Machine-learning estimates, not calculations

| Compound | Theory | Remark | Work of separation [J/m²] |
|---|---|---|---|
| P6_3/mmc rhenium(10-10) on Fm-3m cesium fluoride (100) | ML-predicted r2SCAN+rVV10 | this method failed a lab check: work of separation | 0.55 |
| Fd-3m YNi2(111) on I4_1/amd dimolybdenum nitride (001) | ML-predicted r2SCAN+rVV10 | - | 2.99 |